These calculated values have been blurred a little, so none is exact

We ran approximate HSE06 on the B_Si–Fᵢ complex in α-quartz SiO₂ (space group P3₂21) (remark: B_Si–F_i(0) can rearrange into a lower defect; B_Si–F_i can rearrange into a lower defect; F_i can rearrange into a lower defect) and found that its binding energy of the complex (neutral pair from neutral constituents, positive = bound) is 2.83 eV.
When Si on Hf's site next to a vacancy of O in monoclinic HfO2 (space group P21/c) is calculated with approximate HSE06 (remark: some electrons of Si_Hf–v_O(-4) may be the host's own; some electrons of Si_Hf(-2) may be the host's own), the binding energy of the complex (Si_Hf[2-] + V_O[2-] → (Si_Hf–V_O)[4-], positive = bound) is 1.5 eV.
We ran approximate HSE06 on N on O's site next to Na on Cu's site in Cu2O (space group Pn-3m) and found that its binding energy of the complex (N_O[-] + Na_Cu[0] → (N_O–Na_Cu)[-], positive = bound) is -0.78 eV.
When the Hf_Al–La_Al complex in α-Al₂O₃ (space group R3̄c) is calculated with approximate HSE06, the binding energy of the complex (Hf_Al[+] + La_Al[+] → (Hf_Al–La_Al)[2+], positive = bound) is 0.4 eV.
When the Ti_Hf–Hᵢ complex in ordered Hf₀.₅Zr₀.₅O₂ (space group Pc) (an ordered alloy) is calculated with approximate HSE06, the binding energy of the complex (Ti_Hf[2-] + Hᵢ[-] → (Ti_Hf–Hᵢ)[3-], positive = bound) is -0.13 eV.
We ran approximate HSE06 on the Hᵢ–Hᵢ complex in zircon (ZrSiO₄) and found that its binding energy of the complex (Hᵢ[+] + Hᵢ[+] → (Hᵢ–Hᵢ)[2+], positive = bound) is -0.6 eV.
We ran approximate HSE06 on the In_Ge–V_Ge complex in diamond-cubic Ge and found that its binding energy of the complex (In_Ge[-] + V_Ge[-] → (In_Ge–V_Ge)[2-], positive = bound) is 0.96 eV.
We ran approximate HSE06 on the Mg_Si–Cᵢ complex in 4H-SiC (remark: Mg_Si–C_i can rearrange into a lower defect) and found that its binding energy of the complex (Mg_Si[-] + Cᵢ[2+] → (Mg_Si–Cᵢ)[+], positive = bound) is 2.51 eV.
When the C_N–Fᵢ complex in hexagonal GaN is calculated with approximate HSE06 (remark: C_N–F_i(+1) can rearrange into a lower defect; the host may rearrange around C_N–F_i(+1); C_N–F_i can rearrange into a lower defect; F_i can rearrange into a lower defect), the binding energy of the complex (C_N[0] + Fᵢ[+] → (C_N–Fᵢ)[+], positive = bound) is 1.79 eV.
When the N_As–V_As complex in zinc-blende GaAs (space group F4̄3m) is calculated with approximate HSE06 (remark: N_As–v_As can rearrange into a lower defect; v_As can rearrange into a lower defect), the binding energy of the complex (N_As[0] + V_As[-] → (N_As–V_As)[-], positive = bound) is 0.11 eV.
We ran approximate HSE06 on Al on Si's site next to In on Si's site in diamond cubic Si (space group Fd-3m) and found that its binding energy of the complex (Al_Si[-] + In_Si[0] + h⁺ → (Al_Si–In_Si)[0], positive = bound) is 0.7 eV.
When the F_O–Oᵢ complex in hexagonal La₂O₃ is calculated with approximate HSE06 (remark: the host may rearrange around F_O–O_i(+1)), the binding energy of the complex (F_O[+] + Oᵢ[0] → (F_O–Oᵢ)[+], positive = bound) is -0.2 eV.
We ran approximate HSE06 on B on Mg's site next to a vacancy of Mg in MgO (space group Fm-3m) and found that its binding energy of the complex (B_Mg[+] + V_Mg[0] → (B_Mg–V_Mg)[+], positive = bound) is 1.08 eV.
When the Mg_Al–V_O complex in rhombohedral perovskite LaAlO₃ is calculated with approximate HSE06, the binding energy of the complex (Mg_Al[-] + V_O[+] → (Mg_Al–V_O)[0], positive = bound) is 0.36 eV.
When B on Ge's site next to a vacancy of Si in zinc-blende SiGe (space group F-43m) (an ordered alloy) is calculated with approximate HSE06, the binding energy of the complex (Fermi energy at the valence band edge, positive = bound) is 0.54 eV.
When the S_N–Hᵢ complex in zinc-blende BN is calculated with approximate HSE06, the binding energy of the complex (Fermi energy at the conduction band edge, positive = bound) is 1.65 eV.
We ran approximate HSE06 on the Ge_Si–V_Si complex in beta-Si₃N₄ (space group P6₃/m) (remark: Ge_Si–v_Si can rearrange into a lower defect; v_Si can rearrange into a lower defect) and found that its binding energy of the complex (Ge_Si[0] + V_Si[0] → (Ge_Si–V_Si)[0], positive = bound) is 0.28 eV.
We ran approximate HSE06 on the V_C–V_C complex in cubic diamond (C) and found that its binding energy of the complex (V_C[+] + V_C[+] → (V_C–V_C)[2+], positive = bound) is 3.93 eV.
We ran approximate HSE06 on the C_O–Sc_Zr complex in monoclinic ZrO₂ and found that its binding energy of the complex (C_O[2-] + Sc_Zr[-] → (C_O–Sc_Zr)[3-], positive = bound) is -0.39 eV.
We ran approximate HSE06 on the N_O–Y_Hf complex in zircon-type HfSiO₄ and found that its binding energy of the complex (N_O[+] + Y_Hf[-] → (N_O–Y_Hf)[0], positive = bound) is 0.29 eV.
We ran approximate HSE06 on the Li_Zn–Li_Zn complex in zinc-blende ZnSe and found that its binding energy of the complex (Li_Zn[-] + Li_Zn[-] + 2 h⁺ → (Li_Zn–Li_Zn)[0], positive = bound) is 0.38 eV.
We ran approximate HSE06 on the C_S–V_S complex in 2H-MoS₂ (space group P6₃/mmc) and found that its binding energy of the complex (neutral pair from neutral constituents, positive = bound) is 1.03 eV.
We ran approximate HSE06 on Cl on O's site next to S on O's site in beta-Ga2O3 (space group C2/m) and found that its binding energy of the complex (Cl_O[+] + S_O[2+] → (Cl_O–S_O)[3+], positive = bound) is -0.47 eV.
We ran approximate HSE06 on the N_P–V_In complex in zinc-blende InP (space group F4̄3m) (remark: N_P–v_In can rearrange into a lower defect; v_In can rearrange into a lower defect) and found that its binding energy of the complex (N_P[0] + V_In[2-] → (N_P–V_In)[2-], positive = bound) is -0.11 eV.